Estimated by a model fitted to DFT

Crystal & System & Theory & Migration barrier [eV] \\
\hline
zinc blende ZnS & selenium interstitial migration, q = +1 & ML-predicted r²SCAN & 0.75 \\
zinc blende InP & phosphorus-vacancy-assisted migration of phosphorus-site tellurium, q = -2 & ML-predicted HSE & 2.61 \\